At the ML-r²SCAN level, the (010) surface of CaMnOS in Pnma (from the bulk band edges) shows an IP of 4.65 eV.
According to an ML model of the study of adsorption in HSE06 (starting from r2SCAN's structures), the RhMg5Er (001) surface in Cmcm, orthorhombic has a HSE06 ΔE_ads(H) of -0.39 eV.
At the ML model of a dielectric-dependent hybrid + SOC level, K0.5Ag0.5NbO3/Sr0.5Pb0.5HfO3 on BiScO3(001) (remark: this method failed a lab check) shows a CBO (Sr0.5Pb0.5HfO3 relative to K0.5Ag0.5NbO3) of 1.91 eV.
At the ML-PBEsol + SOC level, AlPt2 in Immm shows a resistivity ρ at 300 K of 12.3 μΩ·cm.
At the ML-r2SCAN+rVV10 level, Bi4S7 in P-1 shows an isotropic average of the lattice thermal conductivity tensor at 300 K without isotopic disorder (phonon Boltzmann equation, r2SCAN meta-GGA) of 0.81 W m⁻¹ K⁻¹.
At the ML-r²SCAN level, the Hg2Cu6Gd3O14 (110) surface in P2, monoclinic shows a surface energy γ of 1.10 J/m².
According to ML-r2SCAN+rVV10, 1L arsenene contacted by chromium(110) has an unrelaxed work of separation W_sep of 2.08 J/m².
According to ML-r2SCAN+rVV10 with HSE06 band edges, 1L indium monoselenide contacted by ruthenium dioxide (110) (remark: this method failed a lab check) has a barrier height Φ_Bn of 1.15 eV.
At the ML-r²SCAN level, Al2InSr5 in I4/mcm, tetragonal shows a bulk modulus B of 23.8 GPa.
According to ML-PBEsol, AlSeF in P4_2/mmc, tetragonal has a modulus of elasticity in shear of 59 GPa.
According to ML-r²SCAN, Pt3Mg in P6_3/mmc, hexagonal has a ΔE_f of -0.55 eV per atom.
At the ML-r2SCAN+rVV10 level, UPdKSe3 in Cmcm, orthorhombic shows a ΔE_f of -1.27 eV per atom.
According to ML-r²SCAN, amorphous niobium hafnium lanthanum silicon oxide (Nb0.43Hf0.41La0.11Si0.05O2.16) (remark: a learned potential made the glass) has a static relative permittivity ε_r of 19.6.
At the ML-r2SCAN with hybrid band edges level, the amorphous titanium disulfide/InAlAs2 interface (remark: a learned potential made the glass; this method failed a lab check) shows a CBO (TiS2 minus InAlAs2) of 0.58 eV.
At the ML-r²SCAN level, SrPtGa5 in P4/mmm shows a ΔE_f of -0.41 eV per atom.
At the ML-r2SCAN+rVV10 with HSE06 band edges level, the cubic LaMg2(111)/trigonal lanthanum oxide (0001) interface (remark: this method failed a lab check) shows a barrier height Φ_Bn of 1.07 eV.
According to ML-r2SCAN+rVV10, Os(0001) on CaCO3(10−14) (calcite structure) (remark: this method failed a lab check) has a work of interfacial separation per unit area of 0.81 J/m².
According to ML-r2SCAN+rVV10 with HSE06 band edges, proustite silver thioarsenite (11-20) with a monoclinic Ga4GeO8(001) overlayer has a VBO (Ga4GeO8 relative to Ag3AsS3) of -3.11 eV.
At the ML-r2SCAN+rVV10 with HSE06 band edges level, tetragonal silver aluminum selenide (103) with an orthorhombic Ge2ON2(010) overlayer shows a VBO (Ge2ON2 relative to AgAlSe2) of -1.57 eV.
At the ML-r2SCAN+rVV10 level, Fe and Zr on each other's sites in (H3O)2FeZr2(SO4)6·2H2O in P1, triclinic (charge: 0) shows a formation energy of a close antisite pair of 1.04 eV.
At the ML-r²SCAN level, KMn2Cu2AsSe2 in P4mm (remark: without LO-TO splitting) shows a highest phonon wavenumber at q = 0 (without LO–TO splitting) of 246 cm⁻¹.
According to ML-r2SCAN+rVV10, tetragonal iron platinum (001) grown on fcc copper(111), coincidence cell 4 (remark: this method failed a lab check) has an interface separation energy of 3.86 J/m².
According to ML-r²SCAN, the GaSc2N3 (010) surface in Imm2, orthorhombic has an IP of 4.08 eV.
According to ML-r2SCAN+rVV10, the Li2HgTe2 (0001) surface in R-3m, rhombohedral has a surface energy γ of 0.18 J/m².
According to ML-HSE06 + SOC, an aluminum arsenide/CdxMg1−xSe (x = 0.1875) heterostructure (substrate: Al0.3125Ga0.6875As(001)) (remark: this method failed a lab check) has a VBO (AlAs relative to Cd0.1875Mg0.8125Se) of 1.09 eV.
According to ML-r2SCAN+rVV10 with HSE06 band edges, cubic barium stannate (100) with a trigonal magnesium chloride (0001) overlayer has a VBO (MgCl2 relative to BaSnO3) of -2.53 eV.
At the ML-r²SCAN level, SnMg2Sr5 in I4/mcm, tetragonal shows a modulus of elasticity in shear of 10.8 GPa.
According to ML-r²SCAN, Np3O2S6 in P-1 has an unscreened plasma frequency of 0.94 eV.
At the ML-HSE06 level, Tb incorporated on the Ca sublattice (Tb_Ca) in Al2Ca3As4 in C2/c, monoclinic (remark: further charges may be stable; 4f levels left out) shows a (0/+) donor level above the valence band of 1.56 eV.
At the ML model of a dielectric-dependent hybrid + SOC level, BaSnO3/Sr0.5Pb0.5SnO3 on BiScO3(001) (remark: this method failed a lab check) shows a VBO (BaSnO3 relative to Sr0.5Pb0.5SnO3) of -1.11 eV.
At the ML-r²SCAN level, a dilute Co solute in platinum (Pt) in P6_3/mmc, hexagonal shows a heat of solution ΔH_sol from the pure element of -0.66 eV.
At the ML-r²SCAN level, Ag35Co5Fe7Al3H14 in I4/mmm, tetragonal shows a modulus of elasticity in shear of 36.2 GPa.